crystal	functional	remark	result
a-Al$_{0.9}$Ba$_{0.1}$O$_{1.05}$N$_{0.26}$ gate dielectric on InAlAs$_2$	ML-r2SCAN with hybrid band edges	a learned potential made the glass; this method failed a lab check	conduction band offset (Al$_{0.9}$Ba$_{0.1}$O$_{1.05}$N$_{0.26}$ relative to InAlAs$_2$) 1.70 eV
a-Ge$_{0.9}$Mg$_{0.1}$O$_{1.38}$N$_{0.35}$ gate dielectric on AlGaAs$_2$	ML-r2SCAN with hybrid band edges	a learned potential made the glass; this method failed a lab check	conduction band offset (Ge$_{0.9}$Mg$_{0.1}$O$_{1.38}$N$_{0.35}$ relative to AlGaAs$_2$) -0.09 eV
a-ScTaO$_4$ gate dielectric on AlGaAs$_2$	ML-r2SCAN with hybrid band edges	a learned potential made the glass; this method failed a lab check	conduction band offset (ScTaO$_4$ relative to AlGaAs$_2$) 0.82 eV
a-LaGaO$_3$ gate dielectric on 4H-SiC	ML-r2SCAN with hybrid band edges	a learned potential made the glass; this method failed a lab check	conduction band offset (LaGaO$_3$ relative to 4H-SiC) -0.01 eV
a-Ti$_{0.8}$La$_{0.2}$O$_{1.9}$ gate dielectric on InSb	ML-r2SCAN with hybrid band edges	a learned potential made the glass; this method failed a lab check	conduction band offset (Ti$_{0.8}$La$_{0.2}$O$_{1.9}$ relative to InSb) 2.00 eV
a-Ca$_{0.6}$Al$_{0.4}$O$_{1.2}$ gate dielectric on GaN	ML-r2SCAN with hybrid band edges	a learned potential made the glass; this method failed a lab check	conduction band offset (Ca$_{0.6}$Al$_{0.4}$O$_{1.2}$ relative to GaN) 1.71 eV
a-Y$_2$Zn$_2$O$_5$ gate dielectric on Ga$_2$AsP	ML-r2SCAN with hybrid band edges	a learned potential made the glass; this method failed a lab check	conduction band offset (Y$_2$Zn$_2$O$_5$ relative to Ga$_2$AsP) 0.30 eV
a-In$_{0.5}$Y$_{0.5}$O$_{1.29}$N$_{0.14}$ gate dielectric on Si	ML-r2SCAN with hybrid band edges	a learned potential made the glass; this method failed a lab check	conduction band offset (In$_{0.5}$Y$_{0.5}$O$_{1.29}$N$_{0.14}$ relative to Si) -0.23 eV
a-Zr$_{0.7}$La$_{0.3}$O$_{1.13}$N$_{0.48}$ gate dielectric on GaN	ML-r2SCAN with hybrid band edges	a learned potential made the glass; this method failed a lab check	conduction band offset (Zr$_{0.7}$La$_{0.3}$O$_{1.13}$N$_{0.48}$ relative to GaN) 0.96 eV
a-Si$_{0.9}$Sc$_{0.1}$O$_{1.95}$ gate dielectric on monolayer WSe$_2$	ML-r2SCAN with hybrid band edges	a learned potential made the glass; this method failed a lab check	conduction band offset (Si$_{0.9}$Sc$_{0.1}$O$_{1.95}$ relative to WSe$_2$) 2.28 eV
a-Lu$_{0.6}$Hf$_{0.4}$O$_{1.7}$ gate dielectric on Si	ML-r2SCAN with hybrid band edges	a learned potential made the glass; this method failed a lab check	conduction band offset (Lu$_{0.6}$Hf$_{0.4}$O$_{1.7}$ relative to Si) 1.70 eV
a-Si$_{0.8}$Be$_{0.2}$O$_{1.8}$ gate dielectric on 3C-SiC	ML-r2SCAN with hybrid band edges	a learned potential made the glass; this method failed a lab check	conduction band offset (Si$_{0.8}$Be$_{0.2}$O$_{1.8}$ relative to 3C-SiC) 3.74 eV
a-Ti$_{0.9}$Ga$_{0.1}$O$_{1.67}$N$_{0.19}$ gate dielectric on 4H-SiC	ML-r2SCAN with hybrid band edges	a learned potential made the glass; this method failed a lab check	conduction band offset (Ti$_{0.9}$Ga$_{0.1}$O$_{1.67}$N$_{0.19}$ relative to 4H-SiC) -0.55 eV
a-Hf$_{0.9}$Ti$_{0.1}$O$_2$ gate dielectric on InP	ML-r2SCAN with hybrid band edges	a learned potential made the glass; this method failed a lab check	conduction band offset (Hf$_{0.9}$Ti$_{0.1}$O$_2$ relative to InP) 2.27 eV
a-Ba$_{0.6}$Zr$_{0.4}$O$_{1.4}$ gate dielectric on 4H-SiC	ML-r2SCAN with hybrid band edges	a learned potential made the glass; this method failed a lab check	conduction band offset (Ba$_{0.6}$Zr$_{0.4}$O$_{1.4}$ relative to 4H-SiC) 0.10 eV
amorphous Zr0.7Ti0.3O1.71N0.19 on 4H-SiC	ML-r2SCAN with hybrid band edges	a learned potential made the glass; this method failed a lab check	conduction band offset (Zr$_{0.7}$Ti$_{0.3}$O$_{1.71}$N$_{0.19}$ relative to 4H-SiC) -0.27 eV
a-Y$_{0.9}$Ge$_{0.1}$O$_{1.55}$ gate dielectric on monolayer MoS$_2$	ML-r2SCAN with hybrid band edges	a learned potential made the glass; this method failed a lab check	conduction band offset (Y$_{0.9}$Ge$_{0.1}$O$_{1.55}$ relative to MoS$_2$) 3.32 eV
amorphous Nb0.9Dy0.1O1.75N0.44 on GaN	ML-r2SCAN with hybrid band edges	a learned potential made the glass; this method failed a lab check; 4f levels left out	conduction band offset (Nb$_{0.9}$Dy$_{0.1}$O$_{1.75}$N$_{0.44}$ relative to GaN) 0.39 eV
a-Sc$_{0.6}$Nd$_{0.4}$O$_{1.5}$ gate dielectric on Si$_3$Ge	ML-r2SCAN with hybrid band edges	a learned potential made the glass; this method failed a lab check; 4f levels left out	conduction band offset (Sc$_{0.6}$Nd$_{0.4}$O$_{1.5}$ relative to Si$_3$Ge) 2.00 eV
a-Si$_{0.8}$Er$_{0.2}$S$_{1.9}$ gate dielectric on 4H-SiC	ML-r2SCAN with hybrid band edges	a learned potential made the glass; this method failed a lab check; 4f levels left out	conduction band offset (Si$_{0.8}$Er$_{0.2}$S$_{1.9}$ relative to 4H-SiC) 1.47 eV
a-DyO$_2$ gate dielectric on InGaAs$_2$	ML-r2SCAN with hybrid band edges	a learned potential made the glass; this method failed a lab check; 4f levels left out	conduction band offset (DyO$_2$ relative to InGaAs$_2$) 2.64 eV
a-Si$_2$B$_2$O$_7$ gate dielectric on GaN	ML-r2SCAN with hybrid band edges	a learned potential made the glass; this method failed a lab check	conduction band offset (Si$_2$B$_2$O$_7$ relative to GaN) 4.44 eV
a-AlLuO$_3$ gate dielectric on GaAs	ML-r2SCAN with hybrid band edges	a learned potential made the glass; this method failed a lab check	conduction band offset (AlLuO$_3$ relative to GaAs) 2.16 eV
amorphous Er0.7Ba0.3O1.35 on Si	ML-r2SCAN with hybrid band edges	a learned potential made the glass; this method failed a lab check; 4f levels left out	conduction band offset (Er$_{0.7}$Ba$_{0.3}$O$_{1.35}$ relative to Si) 1.37 eV